ML-r²SCAN predicts that MgTiZr (P4/nmm) has a C_abs/V of a small sphere in water (400–700 nm) of 14.0 μm²/μm³.
ML-r²SCAN gives Ge2PZn8 (C2/m) an imaginary part of the dielectric constant due to interband transitions at 3 eV of 22.5.